# Approximate values from a learned model (not simulated directly)

At the ML-r2SCAN+rVV10 level, BL Bi2Te2Se (remark: this method failed a lab check) shows a work of separation W_sep of 0.294 J/m2. According to ML-r2SCAN+rVV10, BL Lu2AsS2 (remark: this method failed a lab check) has a work of separation W_sep of 0.343 J/m2. At the ML-r2SCAN+rVV10 level, bilayer V2GeSe6 (remark: this method failed a lab check) shows a work of separation W_sep of 0.334 J/m2. According to ML-r2SCAN+rVV10, BL RuOCl2 (remark: this method failed a lab check) has a work of separation W_sep of 0.270 J/m2. According to ML-r2SCAN+rVV10, BL NiI2 (remark: this method failed a lab check) has a work of separation W_sep of 0.228 J/m2. According to ML-r2SCAN+rVV10, BL NbCl5 (remark: this method failed a lab check) has a work of separation W_sep of 0.195 J/m2. At the ML-r2SCAN+rVV10 level, BL MnCl2 (remark: this method failed a lab check) shows a work of separation W_sep of 0.188 J/m2. At the ML-r2SCAN+rVV10 level, BL BiSbTe3 (remark: this method failed a lab check) shows a work of separation W_sep of 0.308 J/m2. At the ML-r2SCAN+rVV10 level, BL MgSe3 (remark: this method failed a lab check) shows a work of separation W_sep of 0.308 J/m2. According to ML-r2SCAN+rVV10, BL TaS2Br2 (remark: this method failed a lab check) has a work of separation W_sep of 0.224 J/m2. According to ML-r2SCAN+rVV10, bilayer TiTaS4 (remark: this method failed a lab check) has a work of separation W_sep of 0.339 J/m2. According to ML-r2SCAN+rVV10, bilayer TaGeTe2 (remark: this method failed a lab check) has a work of separation W_sep of 0.369 J/m2. At the ML-r2SCAN+rVV10 level, BL CrCuS2Te6 (remark: this method failed a lab check) shows a work of separation W_sep of 0.361 J/m2. At the ML-r2SCAN+rVV10 level, BL NbSeS (remark: this method failed a lab check) shows a work of separation W_sep of 0.370 J/m2. According to ML-r2SCAN+rVV10, BL FeCoTe4 (remark: this method failed a lab check) has a work of separation W_sep of 0.566 J/m2. According to ML-r2SCAN+rVV10, BL TaCoTe4 (remark: this method failed a lab check) has a work of separation W_sep of 0.357 J/m2. At the ML-r2SCAN+rVV10 level, BL WSSe (remark: this method failed a lab check) shows a work of separation W_sep of 0.353 J/m2. At the ML-r2SCAN+rVV10 level, BL CoI2 (remark: this method failed a lab check) shows a work of separation W_sep of 0.217 J/m2. According to ML-r2SCAN+rVV10, BL PbBi2S4 (remark: this method failed a lab check) has a work of separation W_sep of 0.280 J/m2. According to ML-r2SCAN+rVV10, BL Nb2PdS6 (remark: this method failed a lab check) has a work of separation W_sep of 0.350 J/m2. According to ML-r2SCAN+rVV10, BL FeC2N2S2 (remark: this method failed a lab check) has a work of separation W_sep of 0.217 J/m2. At the ML-r2SCAN+rVV10 level, BL SnF4 (remark: this method failed a lab check) shows a work of separation W_sep of 0.472 J/m2. According to ML-r2SCAN+rVV10, BL AlS (remark: this method failed a lab check) has a work of separation W_sep of 0.225 J/m2. According to ML-r2SCAN+rVV10, BL V2Se (remark: this method failed a lab check) has a work of separation W_sep of 0.489 J/m2.